Surrogate-model predictions

crystal	functional	remark	W_sep [J m-2]
Sn-terminated CaSnO3(010) (orthorhombic perovskite type)/AgMg(110) interface	ML-predicted r²SCAN+rVV10	this method failed a lab check: a work of adhesion's change between two substrates	2.08
Ni3Ge(111) (Pm-3m)/AlSb(111)A (F-43m) interface	ML-predicted r²SCAN+rVV10	this method failed a lab check: work of separation	1.93
Fm-3m NbN(100) on Cmcm Pd3S(111)	ML-predicted r²SCAN+rVV10	-	2.33
LaMg3(111) (Fm-3m)/B6O(0001) (R-3m) interface	ML-predicted r²SCAN+rVV10	this method failed a lab check: work of separation	3.77
HfO2(111) (baddeleyite structure)/Ni(001) interface	ML-predicted r²SCAN+rVV10	this method failed a lab check: a work of adhesion's change between two substrates	1.66
CrSb(0001) (P63/mmc)/Pt3Si(110) (C2/m) interface	ML-predicted r²SCAN+rVV10	-	3.01
MoP(10-11) (P-6m2)/Co(111) (Fm-3m) interface	ML-predicted r²SCAN+rVV10	-	4.04
Ti5Si3(10-11) (P63/mcm)/Cs2O(0001) (R-3m) interface	ML-predicted r²SCAN+rVV10	this method failed a lab check: work of separation	0.98
NbTe4(111) (P4/mcc)/Ni3N(0001) (P6322) interface	ML-predicted r²SCAN+rVV10	-	2.36
Ho(0001) (P63/mmc)/Hf3AlN(001) (Cmcm) interface	ML-predicted r²SCAN+rVV10	-	2.85
CuAl(001) (C2/m)/LaSF(001) (P4/nmm) interface	ML-predicted r²SCAN+rVV10	this method failed a lab check: work of separation	1.14
Pd3S(001) (Cmcm)/CoPt(001) (P4/mmm) interface	ML-predicted r²SCAN+rVV10	-	3.57
I4/mcm SrS2(112) on I-42m Cu2ZnGeSe4(001)	ML-predicted r²SCAN+rVV10	-	0.85
CaAg(111) (Cmcm)/Ba3P4(100) (Fdd2) interface	ML-predicted r²SCAN+rVV10	this method failed a lab check: work of separation	1.2
GaAs(110) (F-43m)/ZnAl2O4(110) (Fd-3m) interface	ML-predicted r²SCAN+rVV10	-	1.21
P3112 V6C5(0001) on Pm-3m TiRu(110)	ML-predicted r²SCAN+rVV10	-	5.28
Pmn21 Cu2MgSiS4(010) on P21/c TaON(111)	ML-predicted r²SCAN+rVV10	-	0.86
Lu(10-11) (P63/mmc)/BaMg2Sb2(0001) (P-3m1) interface	ML-predicted r²SCAN+rVV10	this method failed a lab check: work of separation	1.6
ZrAl3(001) (I4/mmm)/SrMg2Sb2(0001) (P-3m1) interface	ML-predicted r²SCAN+rVV10	this method failed a lab check: work of separation	1.15
Yb(100) (Fm-3m)/NdOBr(001) (P4/nmm) interface	ML-predicted r²SCAN+rVV10	this method failed a lab check: work of separation	0.56
Fd-3m YRh2(111) on C2/m MnPS3(001)	ML-predicted r²SCAN+rVV10	this method failed a lab check: work of separation	1.93
PdHg(111) (P4/mmm)/Pt3Si(11-1) (C2/m) interface	ML-predicted r²SCAN+rVV10	-	2.71
ZrB2(0001) (P6/mmm)/Co2Al9(101) (P21/c) interface	ML-predicted r²SCAN+rVV10	-	4.18
GaAs(110) (F-43m)/Sr2TiO4(001) (I4/mmm) interface	ML-predicted r²SCAN+rVV10	-	0.5